Please note that all values here are machine-learned estimates of the indicated method's results, not actual calculations or measurements. Some random noise has been added.

The relaxed adhesion energy (work per area to split the interface, minimized over which surface keeps the impurity) for the Pt(111)/VN(001) interface with 4.3 nitrogen atoms per square nanometre (remark: this method has passed no lab check, and failed one on pairs that react), according to ML-estimated r2SCAN+rVV10, is 1.94 J m⁻².
Property: relaxed work of separation (cost per unit area of detaching the film, with the impurity on the more favourable face); system: Pb(001) on LaB6(111) with 5.4 atoms of hydrogen per square nanometre between them (remark: this method has passed no lab check, and failed one on pairs that react); ML-estimated r2SCAN+rVV10 value: about 0.6 J m⁻².
ML-estimated DFT (r2SCAN) | tungsten at an interstitial site at the interface of Ge(001) with an overlayer of YB2 (remark: an idealized interface) | solute segregation energy (energy with the dopant at its preferred interface site less that with it in the semiconductor) | -3.1 eV
Estimated association energy for neutral defects (positive means attraction) for the Be-C pair (Be_Ti–C_O) in rutile TiO2 (ML-estimated hybrid DFT (HSE06)): about 3.34 eV.
Turning to nitrogen on a host lattice site at the interface of SiGe(001) with an overlayer of RhSi (remark: an idealized interface), the ML-estimated DFT (r2SCAN) bulk-to-interface transfer energy (dopant energy at the best interface site minus that in the semiconductor) amounts to -3.86 eV.
